# A fitted model's guesses for materials that may not exist

In0.375Ga0.625As0.8125Sb0.1875/AlAs interface on GaAs0.5Sb0.5(001) by ML-HSE06 with spin–orbit coupling (remark: this method failed a lab check) => barrier height for holes going from In0.375Ga0.625As0.8125Sb0.1875 to AlAs 0.6 eV
Ga0.5In0.5As/Sn0.03125Ge0.96875 interface on GaAs(110) by ML-HSE06 with spin–orbit coupling (remark: this method failed a lab check) => barrier height for holes going from In0.5Ga0.5As to Ge0.96875Sn0.03125 -0.4 eV
In0.5Al0.5As0.375P0.625/Al0.8125Ga0.1875As0.125P0.875 interface on GaAs(001) by ML-HSE06 with spin–orbit coupling (remark: this method failed a lab check) => barrier height for holes going from In0.5Al0.5As0.375P0.625 to Al0.8125Ga0.1875As0.125P0.875 0.2 eV
GaP0.0625As0.9375/GaP0.5625Sb0.4375 interface on GaP(110) by ML-HSE06 with spin–orbit coupling (remark: this method failed a lab check) => barrier height for holes going from GaAs0.9375P0.0625 to GaSb0.4375P0.5625 -0.3 eV
GaAs/Al0.3125Ga0.6875As0.4375P0.5625 interface on GaAs(001) by ML-HSE06 with spin–orbit coupling (remark: this method failed a lab check) => barrier height for holes going from GaAs to Al0.3125Ga0.6875As0.4375P0.5625 0.3 eV
In0.375Ga0.625As/Al0.3125Ga0.6875As on InAs(110) by ML-HSE06 with spin–orbit coupling (remark: this method failed a lab check) => barrier height for holes going from In0.375Ga0.625As to Al0.3125Ga0.6875As 0.0 eV
In0.5625Ga0.4375As/In0.625Ga0.375As0.125P0.875 on InP(001) by ML-HSE06 with spin–orbit coupling (remark: this method failed a lab check) => barrier height for holes going from In0.5625Ga0.4375As to In0.625Ga0.375As0.125P0.875 0.3 eV
Mg0.375Cd0.625Te/CdSe interface on MgTe(001) by ML-HSE06 with spin–orbit coupling (remark: this method failed a lab check) => barrier height for holes going from Cd0.625Mg0.375Te to CdSe 0.3 eV